Machine-learning estimates, not calculations

Fe (100)/Sb2S3 (100) interface; ML-estimated r2SCAN+rVV10 (remark: this method failed a lab check: work of separation); work of separation per unit area 1.99 J m-2
In2Ge2O7 (010)/AgInO2 (01-12) interface; ML-estimated r2SCAN+rVV10; work of separation per unit area 1.42 J m-2
Im-3m V(100) on R-3m NaInS2(10-11); ML-estimated r2SCAN+rVV10 (remark: this method failed a lab check: work of separation); work of separation per unit area 2.55 J m-2
Imma BaAg2(011) on I-42d AgInS2(101); ML-estimated r2SCAN+rVV10 (remark: this method failed a lab check: work of separation); work of separation per unit area 1.36 J m-2
Hf2N2S (01-11)/ZrS2 (0001) interface; ML-estimated r2SCAN+rVV10; work of separation per unit area 0.37 J m-2
P-3m1 PtSe2(0001) on P42/mnm RuO2(110); ML-estimated r2SCAN+rVV10; work of separation per unit area 0.48 J m-2
Mn2Au (001)/TaTe4 (100) interface; ML-estimated r2SCAN+rVV10; work of separation per unit area 1.75 J m-2
TaN (10-10) [P-62m]/TiAl (101) interface; ML-estimated r2SCAN+rVV10; work of separation per unit area 5.73 J m-2
Ir (110)/CoB (210) interface; ML-estimated r2SCAN+rVV10; work of separation per unit area 4.8 J m-2
Ta (100)/MgPSe3 (0001) interface; ML-estimated r2SCAN+rVV10 (remark: this method failed a lab check: work of separation); work of separation per unit area 3.6 J m-2
Nd (0001)/MoP (10-10) interface; ML-estimated r2SCAN+rVV10; work of separation per unit area 3.35 J m-2
Zr2Si (101)/ThTe (110) interface; ML-estimated r2SCAN+rVV10; work of separation per unit area 2.2 J m-2